Machine-learning estimates, not calculations

[ML-predicted r2SCAN+rVV10] Pm-3m TiIr3(110) on a Fd-3m MgSc2S4(110) substrate (remark: this method failed a lab check: work of separation): work of separation = 2.28 J/m²
[ML-predicted r2SCAN+rVV10] I4/mmm Pt2Si(101) on an I4/mcm Co2B(101) substrate: work of separation = 3.41 J/m²
[ML-predicted r2SCAN+rVV10] R-3m B13C2(0001) on a P-6m2 LiPd(10-11) substrate: work of separation = 3.55 J/m²
[ML-predicted r2SCAN+rVV10] Fm-3m NiSi2(111) on an I-42d SiO2(110) substrate (remark: this method failed a lab check: work of separation): work of separation = 1.7 J/m²
[ML-predicted r2SCAN+rVV10] P63/mmc Os(0001) on a P-3m1 SrMg2As2(10-11) substrate (remark: this method failed a lab check: work of separation): work of separation = 1.48 J/m²
[ML-predicted r2SCAN+rVV10] Fe(110)/CaMoO4(001) interface (remark: this method failed a lab check: a work of adhesion's change between two substrates): work of separation = 1.48 J/m²
[ML-predicted r2SCAN+rVV10] P4/mmm FePt(001) on a C2/c Bi2Ti4O11(201) substrate (remark: this method failed a lab check: work of separation): work of separation = 2.18 J/m²
[ML-predicted r2SCAN+rVV10] P63/mmc Ti(0001) on Cmcm Ca3VN3(100) (remark: this method failed a lab check: work of separation): work of separation = 1.89 J/m²
[ML-predicted r2SCAN+rVV10] Pm-3m PdCu3(111) on a P6/mmm LaZn5(0001) substrate: work of separation = 3.42 J/m²
[ML-predicted r2SCAN+rVV10] Pm-3m CoAl(111) on an I41md TaAs(103) substrate: work of separation = 3.46 J/m²
[ML-predicted r2SCAN+rVV10] Ba(110)/BaO(001) interface (remark: this method failed a lab check: a work of adhesion's change between two substrates): work of separation = 0.55 J/m²
[ML-predicted r2SCAN+rVV10] Fm-3m Cu(110) on a Fm-3m K2PtCl6(111) substrate (remark: this method failed a lab check: work of separation): work of separation = 1.01 J/m²
[ML-predicted r2SCAN+rVV10] Cmcm BaPd(010) on an I4/mcm CuAl2(110) substrate: work of separation = 1.64 J/m²
[ML-predicted r2SCAN+rVV10] Pm-3m TiRu(111) on a P4/nmm ZrSiSe(001) substrate: work of separation = 2.23 J/m²
[ML-predicted r2SCAN+rVV10] Cd(0001) on KBr(001) (rock salt structure) (remark: this method failed a lab check: a work of adhesion's change between two substrates): work of separation = 0.3 J/m²
[ML-predicted r2SCAN+rVV10] P63/mmc Ru(10-10) on a Pnnm Ti2Se(110) substrate: work of separation = 4.71 J/m²
[ML-predicted r2SCAN+rVV10] Mg(0001)/NiSi2(111) interface (remark: this method has passed no lab check, and failed one on pairs that react): work of separation = 1.72 J/m²
[ML-predicted r2SCAN+rVV10] I41/amd WB(001) on a R-3m RbTbSe2(10-14) substrate (remark: this method failed a lab check: work of separation): work of separation = 0.86 J/m²
[ML-predicted r2SCAN+rVV10] P21/m HfTe3(001) on a P-62m Pd2Ge(10-10) substrate: work of separation = 1.09 J/m²
[ML-predicted r2SCAN+rVV10] Fd-3m Si(110) on a P-4m2 InGaP2(001) [zincblende (100)] substrate: work of separation = 1.82 J/m²
[ML-predicted r2SCAN+rVV10] P-3m1 Co2AlSi2(01-11) on a Fd-3m LaMg2(100) substrate: work of separation = 2.43 J/m²
[ML-predicted r2SCAN+rVV10] V(110)/LiTaO3(11−20) interface (remark: this method failed a lab check: a work of adhesion's change between two substrates): work of separation = 2.83 J/m²
[ML-predicted r2SCAN+rVV10] I4/mcm Cr5B3(001) on a P4/nmm BaHI(001) substrate (remark: this method failed a lab check: work of separation): work of separation = 0.87 J/m²
[ML-predicted r2SCAN+rVV10] F-43m InAs(110) on R-3m B6As(10-11): work of separation = 1.97 J/m²
[ML-predicted r2SCAN+rVV10] P63/mmc Re(0001) on an I-42d AgAlTe2(101) substrate (remark: this method failed a lab check: work of separation): work of separation = 2.14 J/m²
[ML-predicted r2SCAN+rVV10] P42/mnm MgH2(110) on a C2/m Sc2Si2O7(010) substrate: work of separation = 1.31 J/m²
[ML-predicted r2SCAN+rVV10] Pm-3m NdCd(100) on a C2/m Pt3Si(110) substrate: work of separation = 3.97 J/m²
[ML-predicted r2SCAN+rVV10] Fd-3m LaMg2(111) on I41/amd Sn(110): work of separation = 2.36 J/m²
[ML-predicted r2SCAN+rVV10] P2/c YTaO4(001) on a Pna21 CdP2(110) substrate: work of separation = 0.67 J/m²
[ML-predicted r2SCAN+rVV10] R-3m Y2C(10-14) on a Cmcm Hf3AlN(001) substrate: work of separation = 2.02 J/m²
[ML-predicted r2SCAN+rVV10] Im-3m Cr(100) on a Pm-3m Fe4N(100) substrate: work of separation = 4.41 J/m²
[ML-predicted r2SCAN+rVV10] Fm-3m CsF(100) on Fm-3m CsH(100): work of separation = 0.17 J/m²